Estimates for ideal, clean interfaces

At the estimated r²SCAN+rVV10 level, P63/mmc Re(0001) on P-421m BaTe3(101) (remark: this method failed a lab check: work of separation) shows a work of separation of 2 J/m^2.

According to estimated r²SCAN+rVV10, the K (110)–LaAlO3 (10−14) (rhombohedral perovskite structure) interface (remark: this method failed a lab check: a work of adhesion's change between two substrates) has a work of separation of 0.6 J/m^2.

According to estimated r²SCAN+rVV10, P4/mmm MnIr(101) on Pm-3m ScRh3(100) has a work of separation of 4.6 J/m^2.

According to estimated r²SCAN+rVV10, Tl(0001) on Sn-ended SrSnO3(010) (orthorhombic perovskite structure) (remark: this method failed a lab check: a work of adhesion's change between two substrates) has a work of separation of 0.9 J/m^2.

At the estimated r²SCAN+rVV10 level, tetragonal ZnSiAs2 (110)/rhombohedral RbLaO2 (10-14) shows a work of separation of 0.4 J/m^2.

At the estimated r²SCAN+rVV10 level, P63/mmc V2GaC(10-10) on I4/mmm Pt2Si(112) shows a work of separation of 2.1 J/m^2.

According to estimated r²SCAN+rVV10, fcc Pt (111)/tetragonal CuGaS2 (103) (remark: this method failed a lab check: work of separation) has a work of separation of 2 J/m^2.

According to estimated r²SCAN+rVV10, monoclinic CuAl (001)/cubic TiPtGe (100) (remark: this method failed a lab check: work of separation) has a work of separation of 3.1 J/m^2.

According to estimated r²SCAN+rVV10, hexagonal Mg (10-10)/tetragonal V5Si3 (101) has a work of separation of 2.4 J/m^2.

According to estimated r²SCAN+rVV10, hexagonal Co (10-11)/monoclinic Hf2Te (001) has a work of separation of 2.2 J/m^2.

At the estimated r²SCAN+rVV10 level, hexagonal Hf5Ge3 (10-11)/cubic BaSnO3 (110) (remark: this method failed a lab check: work of separation) shows a work of separation of 3.3 J/m^2.

According to estimated r²SCAN+rVV10, R-3m PdCoO2(01-15) on P63mc ZnO(10-10) (remark: this method failed a lab check: work of separation) has a work of separation of 1.6 J/m^2.

According to estimated r²SCAN+rVV10, α-V3S (110)/rock-salt ThP (100) has a work of separation of 2.3 J/m^2.

According to estimated r²SCAN+rVV10, fluorite-type NiSi2 (110)/tetragonal NbTe4 (110) has a work of separation of 0.7 J/m^2.

At the estimated r²SCAN+rVV10 level, the Zr (0001)–MgO (001) (rock salt structure) interface (remark: this method failed a lab check: a work of adhesion's change between two substrates) shows a work of separation of 1.3 J/m^2.

According to estimated r²SCAN+rVV10, the CuZn (110)–KTaO3 (110) (cubic perovskite structure) interface (remark: this method failed a lab check: a work of adhesion's change between two substrates) has a work of separation of 0.7 J/m^2.